Surrogate-model predictions:

NbPdTe2 (space group P21/c, No. 14) by ML-r2SCAN+rVV10 → estimated Eg 0.00 eV
Fe4N (110) contact to AgAlO2 (11-20) by ML-r2SCAN+rVV10 with HSE06 band edges (remark: this method failed a lab check) → n-SBH 0.86 eV